Compound  Space group  Method  Remark  Result
junction between InGaAs (In content 12.5%) and InAlAs (In content 12.5%), strained to GaAs (001)  -  ML-HSE06 + SOC  this method failed a lab check  CBO (second layer relative to the first layer) 0.29 eV
Y4Cu2AuZn  R-3m  ML-r2SCAN  -  intraband plasma frequency 4.34 eV